Neural-network predictions for real and hypothetical materials (not calculations):

Q: What does ML-GW (G0W0 from r²SCAN) give for Zn3ScN3 in P63/mmc?
A: The predicted bandgap is 1.72 eV.

Task: estimate the ML-HSE06 result for rhombohedral Al7Te5S5 in #155.
Answer: predicted bandgap 2.86 eV